Machine-learning estimates, not calculations

Task: estimate the surrogate HSE06 result for a complex of a P atom occupying a Cu site and S replacing an O atom in cuprite Cu2O.
Answer: binding energy of the pair in charge state +1 0.16 eV

Task: estimate the estimated HSE06 result for a Sr atom occupying a Sc site beside Ca at a Sc site in cubic Sc2O3.
Answer: energy lowering upon pairing, Ca_Sc(0) + Sr_Sc(+1) → Ca_Sc–Sr_Sc(+1) 0.74 eV

Q: What does ML-HSE06 give for the 1NN complex of B on the C sublattice with Ge on the Si sublattice in 3C-SiC?
A: The binding energy (attraction positive) for B_C(0) + Ge_Si(0) → B_C–Ge_Si(0) is 0.2 eV.

Q: What does estimated HSE06 give for one C atom in an interstitial position as a nearest neighbour of Zn occupying one Al site in θ-Al2O3 in C2/m?
A: The binding energy with the Fermi level at mid-gap is 0.86 eV.

Q: What does ML-estimated HSE06 give for a single Sn atom replacing Mo and Sc on the Mo sublattice side by side in bulk 2H-MoS2?
A: The binding energy for E_F pinned at mid-gap is -0.3 eV.

Task: estimate the ML-estimated HSE06 result for the Ag_Ga-Hf_Ga complex in wurtzite GaN in P63mc.
Answer: binding energy (attraction positive) for Ag_Ga(-1) + Hf_Ga(+1) → Ag_Ga–Hf_Ga(0) 0.66 eV

Task: estimate the estimated HSE06 result for the nearest-neighbour configuration of an extra Cr atom between lattice sites and a single Pd atom replacing Si in silicon.
Answer: neutral complex dissociation energy 1.64 eV

Q: What does ML-predicted HSE06 give for K on the W site paired with O in place of one Se atom in bulk 2H-WSe2?
A: The binding energy at E_F = mid-gap is 1.41 eV.

Task: estimate the surrogate HSE06 result for the nearest-neighbour configuration of substitutional Br on the O site and an interstitial Cu atom in o-HfO2 in Pca21.
Answer: binding energy (positive if they attract) (Br_O(+1) + Cu_i(+1) → Br_O–Cu_i(+2)) 0.18 eV

Task: estimate the ML-predicted HSE06 result for the W_In-V_O pair in bixbyite In2O3 in Ia-3.
Answer: equilibrium binding energy at the conduction band's bottom 0.15 eV

Task: estimate the ML-predicted HSE06 result for Hf on Ga's site next to Se on O's site in β-Ga2O3 in C2/m.
Answer: charge-conserving binding energy for Hf_Ga(+1) + Se_O(+2) → Hf_Ga–Se_O(+3) -0.99 eV

Task: estimate the ML-HSE06 result for the nearest-neighbour configuration of the I_O substitutional defect and an interstitial Cr atom in monoclinic ZrO2.
Answer: binding energy associated with I_O(+1) + Cr_i(+1) → I_O–Cr_i(+2) 0.06 eV

Q: What does estimated HSE06 give for the nearest-neighbour configuration of substitutional F on the P site and one Ti atom in place of a host Ga atom in zinc-blende GaP?
A: The binding energy in the neutral charge state is 0.85 eV.

Q: What does ML-predicted HSE06 give for one Co atom in an interstitial position and an empty Ga lattice site side by side in zinc-blende GaAs?
A: The pair binding energy for a Fermi level at mid-gap is 1.56 eV.

Q: What does estimated HSE06 give for the nearest-neighbour configuration of one Cu atom in place of a host Hf atom and the Cu-on-Hf substitution in HfZrO4 in Pc (an ordered alloy)?
A: The charge-neutral pair binding energy is 1.29 eV.

Q: What does surrogate HSE06 give for a single Sn atom replacing Al directly beside one Fe atom in place of a host Al atom in wurtzite AlN in P63mc?
A: The neutral binding energy is 1.95 eV.

Q: What does ML-estimated HSE06 give for As on N's site next to P on Si's site in β-Si3N4?
A: The pair binding energy at total charge +2 is -0.21 eV.

Q: What does estimated HSE06 give for interstitial Fe beside substitutional Be on the Zn sublattice in wurtzite ZnO?
A: The binding energy (Fermi level at the conduction band's bottom) is 0.48 eV.

Q: What does ML-estimated HSE06 give for tantalum on the gallium site beside niobium at a gallium site in crystalline InGaZnO4, with Ga and Zn ordered in rows?
A: The binding energy of the +4 complex is -0.94 eV.

Task: estimate the surrogate HSE06 result for an extra Cu atom between lattice sites paired with the N_i defect at nearest-neighbour distance in α-quartz SiO2 in P3221.
Answer: complex binding energy for total charge 0 2.11 eV

Task: estimate the estimated HSE06 result for a nearest-neighbor pair of a Sc_Ge substitution and an aluminum atom occupying a germanium site in rutile GeO2 in P42/mnm.
Answer: binding energy (positive if they attract) (between neutral defects) 0.75 eV

Q: What does ML-estimated HSE06 give for the P_O-O_i pair in A-La2O3?
A: The binding energy (positive if they attract) (P_O(+5) + O_i(0) → P_O–O_i(+5)) is 3.21 eV.

Task: estimate the surrogate HSE06 result for substitutional As on the Zn sublattice paired with B substituting for Zn in zinc-blende ZnTe.
Answer: binding energy of the pair in charge state +1 0.29 eV